None of the values below was calculated or measured; each is a machine-learned estimate of what the named method would yield. Some random noise has been added.

Note that the estimated r2SCAN+rVV10 work of separation for the TiAl(101)/Hf-ended orthorhombic perovskite-type SrHfO3(010) interface after the addition of 8.0e14 Ti atoms per square centimetre (remark: this method failed a lab check: a work of adhesion's change between two substrates) is 1.9 J/m2.
Q: What is the estimated r2SCAN separation energy per unit area (after relaxation, impurity kept on the side that minimizes the energy) for In(101) in contact with β-YF3-type YF3(111) across an interface containing H impurities at 1.2e15 cm⁻² (remark: not checked against measurements)? A: 0.25 J/m².
The estimated r2SCAN+rVV10 functional places the relaxed work of separation (impurity left on the energetically preferred surface) for an overlayer of Pb(111) on MgF2(110) (rutile structure) with 5.1e14 S atoms per square centimetre at the buried interface (remark: this method failed a lab check: a work of adhesion's change between two substrates) at 0.32 J/m2.
What does estimated r2SCAN+rVV10 give for the relaxed adhesion energy (work per area to split the interface, minimized over which surface keeps the impurity) of the Ru(0001)-on-X1 oxyorthosilicate-type La2SiO5(-101) interface carrying 5.5 atoms/nm² of Cl (remark: this method failed a lab check: a work of adhesion's change between two substrates)? 0.6 J/m2.
This section concerns Rh(001) on tetragonal zirconia-type HfO2(101) with 5.9 atoms of H per square nanometre trapped beneath the film (remark: not checked against measurements), whose relaxed separation energy per unit area in estimated r2SCAN is about 0.7 J/m².
The relaxed work of separation (cost per unit area of detaching the film, with the impurity on the more favourable face) obtained with estimated r2SCAN for an overlayer of Sn(100) on TaC(001) (rock salt structure) with N at a coverage of 1 ML at the buried interface (remark: not checked against measurements) is about 0.6 J/m2.
Estimated r2SCAN+rVV10 predicts the film-substrate work of separation (including relaxation, with the impurity remaining on the surface where it is more stable) for Ag(111)/Ca-ended orthorhombic perovskite-type CaSnO3(010) with 0.92 ML of C between film and substrate (remark: this method failed a lab check: a work of adhesion's change between two substrates) to be 0.9 J/m².
With estimated r2SCAN+rVV10, the relaxed interfacial work of separation for an overlayer of Cu(001) on SiC(11-20) (4H structure) with O at a coverage of 1/4 ML at the buried interface (remark: this method failed its lab check) is about 2.78 J/m2.
If you need the relaxed separation work (lower of the values for leaving the impurity on the film or on the substrate) for Fe(110) on Zr-ended ZrB2(0001) (aluminium diboride structure) with 11.5 atoms/nm² of Cl where the two meet (remark: this method has passed no lab check, and failed one on pairs that react), estimated r2SCAN+rVV10 gives about 0.5 J/m2.
Note that the estimated r2SCAN+rVV10 interfacial work of separation for Sn(100) on HfSi2(111) (C49 structure) with 10.5 H atoms per square nanometre where the two meet (remark: this method has passed no lab check, and failed one on pairs that react) is about 0.6 J/m².
